Values estimated by a neural network for materials that may not exist (not simulated directly).

Calculations on amorphous Hf12Ni65Zr23 with ML-DFT-r2SCAN (remark: a learned potential made the glass) yield a dens. of 9.31 g/cc.
Calculations on amorphous Nb44Si33Zr23 oxynitride with 20% N with ML-r2SCAN+rVV10 (remark: a learned potential made the glass) yield a dens. of 4.32 g/cc.